Machine-learning estimates, not calculations

crystal  symmetry  system  functional  remark  result
zinc-blende GaSb  -  interstitial F atoms in the +1 charge state  ML-r2SCAN  -  migration barrier 0.91 eV
hexagonal La2O3  P-3m1  one Mn atom in an interstitial position and the H interstitial side by side  surrogate HSE06  shallow levels aren't counted  thermodynamic -1/-2 level above the valence band 4.57 eV
wurtzite AlN  -  nearest-neighbor pair of a Cr interstitial and substitutional Br on the N sublattice  ML-estimated HSE06  shallow levels aren't counted  transition level above valence band (+2/+1) 3.93 eV
beta-Ga2O3  C2/m  substitutional Li on the Ga sublattice next to substitutional P on the Ga sublattice  estimated HSE06  -  Fermi-level-dependent binding energy at mid-gap 1.93 eV
2H-MoS2  -  nearest-neighbor pair of Zn substituting for Mo and W on the Mo site  ML-estimated HSE06  -  neutral complex dissociation energy -0.02 eV
zincite (ZnO)  -  Sn on the Zn sublattice and the Ga_Zn substitutional defect on neighbouring sites  ML-estimated HSE06  shallow levels aren't counted  transition level below conduction band (+2/+1) 0.44 eV
cubic Y2O3  -  La on Y's site next to a vacancy of O  ML-estimated HSE06  -  defect-pair binding energy for La_Y(-1) + v_O(-1) → La_Y–v_O(-2) 0.24 eV
wurtzite GaN  P63mc  single Mg atom replacing Ga immediately neighbouring the C_i defect  ML-estimated HSE06  shallow levels aren't counted  location of ε(0/-1) above the valence band edge 2.41 eV
sapphire (Al2O3)  -  single Ga atom replacing O with C occupying one Al site as its nearest neighbour  estimated HSE06  -  binding energy (positive if they attract) (between neutral defects) 4.76 eV
monoclinic HfO2  -  one Fe atom in place of a host Hf atom in the first coordination shell of Ta on the Hf sublattice  surrogate HSE06  -  fixed-charge binding energy (q = -3) -0.25 eV
3C-SiC  F-43m  substitutional Cu on the Si site immediately neighbouring P occupying one C site  surrogate HSE06  shallow levels aren't counted  transition level above valence band (0/-1) 0.78 eV
bixbyite In2O3  -  W_i in the +3 charge state  surrogate HSE06  -  diffusion barrier 1.79 eV
crystalline InGaZnO4, with Ga and Zn ordered in rows  -  H interstitial with Mn at a site normally held by In as its nearest neighbour  ML-predicted HSE06  shallow levels aren't counted  +2/+1 thermodynamic level below the CBM 2.52 eV
zinc-blende GaP  F-43m  Fe at an interstitial site as a nearest neighbour of Be at a site normally held by Ga  surrogate HSE06  shallow levels aren't counted  0/-1 level below the conduction band minimum 0.57 eV
diamond-cubic Ge  -  O occupying one Ge site paired with substitutional Ti on the Ge site at nearest-neighbour distance  ML-predicted HSE06  shallow levels aren't counted  location of ε(+2/+1) above the valence band edge 0.09 eV
diamond  -  oxygen in place of one carbon atom next to interstitial sodium  ML-predicted HSE06  -  binding energy of the pair in charge state +2 -0.11 eV